Estimates for ideal, clean interfaces

According to ML-estimated r²SCAN+rVV10, NbRh3(100) deposited on Hf3Ge2(110) has an interfacial work of separation of 4.97 J m⁻². According to ML-estimated r²SCAN+rVV10, TaSi2(0001) deposited on PbS(100) (remark: this method failed a lab check: work of separation) has an interfacial work of separation of 1.48 J m⁻². According to ML-estimated r²SCAN+rVV10, LaSe(100) deposited on BaS3(001) (remark: this method failed a lab check: work of separation) has an interfacial work of separation of 1.75 J m⁻². At the ML-estimated r²SCAN+rVV10 level, hexagonal Si3N4(0001) deposited on RbLaO2(0001) shows an interfacial work of separation of 0.87 J m⁻². According to ML-estimated r²SCAN+rVV10, Ti2InN(0001) deposited on ZnO(11-20) (remark: this method failed a lab check: work of separation) has an interfacial work of separation of 3.69 J m⁻². At the ML-estimated r²SCAN+rVV10 level, Pnma Ni2Si(100) on R-3m BaNiF6(10-10) (remark: this method failed a lab check: work of separation) shows an interfacial work of separation of 1.87 J m⁻². According to ML-estimated r²SCAN+rVV10, Rh(100) deposited on Mo2GaC(10-10) has an interfacial work of separation of 3.4 J m⁻². According to ML-estimated r²SCAN+rVV10, NiS(11-20) deposited on Nb3Se4(10-10) has an interfacial work of separation of 1.45 J m⁻². According to ML-estimated r²SCAN+rVV10, Cd(0001) on a Ta2Si(101) (CuAl2 type) substrate (remark: this method has passed no lab check, and failed one on pairs that react) has an interfacial work of separation of 2.06 J m⁻². According to ML-estimated r²SCAN+rVV10, P63/mmc YCuO2(11-20) on R-3 MgPSe3(0001) has an interfacial work of separation of 0.44 J m⁻². At the ML-estimated r²SCAN+rVV10 level, Fm-3m SrCl2(111) on R-3 SbI3(01-12) shows an interfacial work of separation of 0.17 J m⁻². At the ML-estimated r²SCAN+rVV10 level, Sc3InN(111) deposited on TiSe2(0001) shows an interfacial work of separation of 2.02 J m⁻². At the ML-estimated r²SCAN+rVV10 level, SrCl2(111) deposited on RbLuSe2(0001) shows an interfacial work of separation of 0.19 J m⁻². At the ML-estimated r²SCAN+rVV10 level, K3P(10-10) deposited on Ca3Ti2O7(110) shows an interfacial work of separation of 0.9 J m⁻². According to ML-estimated r²SCAN+rVV10, NbB2(0001) deposited on Co2FeAl(111) has an interfacial work of separation of 5.3 J m⁻². At the ML-estimated r²SCAN+rVV10 level, Ca2Si(100) deposited on BaSnO3(100) shows an interfacial work of separation of 2.63 J m⁻².